Crystal; Space group; Method; CBM effective mass [m0]
Sb14H14Br2S3; #2; ML-r2SCAN+rVV10; 0.75
K8OBr3Cl3; #166; ML-r2SCAN+rVV10; 0.49
Ni2O(SeO4); #141; ML-r2SCAN+U; 0.46
C14H14N2S3; #2; ML-r2SCAN+rVV10; 4.8